Machine-learning estimates, not calculations

Crystal, Functional, Work of separation [J/m²]
ε-ZnO₂H₂(001)/trigonal MgI₂(0001), ML-estimated r2SCAN+rVV10, 0.2
tetragonal AlInP₂(001) [zincblende (100)]/trigonal CaMg₂Sb₂(0001), ML-estimated r2SCAN+rVV10, 1.09